Source of all values: a machine-learned model estimating the named method's output, not calculations or measurements. Some random noise has been added.

For the work of separation (relaxed separated slabs minus the joined interface, per unit area, with the impurity on its preferred side) of an interface holding aluminum at a coverage of 0.15 ML between TiN(001) and Mo-terminated Mo2B(001) (CuAl2 structure) (remark: this method has passed no lab check, and failed one on pairs that react), ML-r2SCAN+rVV10 yields about 1.74 J m⁻².
Going by ML-HSE06, the pair binding energy (neutral defects, isolated defects minus complex) for vanadium at a substitutional site complexed with vanadium at an interstitial site in diamond-cubic Ge should be 2.3 eV.
The predicted separation energy per unit area (after relaxation, impurity kept on the side that minimizes the energy) for Ni(001)/SrF2(111) (fluorite structure) with sulfur at 3/4 monolayer coverage between film and substrate (remark: this method failed a lab check: a work of adhesion's change between two substrates), using ML-r2SCAN+rVV10, is about 0.4 J m⁻².
For a layer of Ru(0001) on a substrate of B-terminated HfB2(0001) (aluminium diboride structure) with an amount of oxygen equivalent to 0.78 ML sandwiched between them (remark: not checked against measurements), the ML-r2SCAN relaxed separation work (lower of the values for leaving the impurity on the film or on the substrate) is 1.0 J m⁻².
[ML-r2SCAN] The interfacial dopant segregation energy for the Pd5In3/Si(111) heterointerface hosting the Zn_i defect (remark: an idealized interface) is -1.87 eV.
The ML-HSE06 number for the binding energy E_b (positive if bound) for neutral defects of a pair made of a chromium interstitial and a cobalt interstitial in ordered Hf0.5Zr0.5O2 (Pc, modeled as an ordered alloy) is about 1.1 eV.
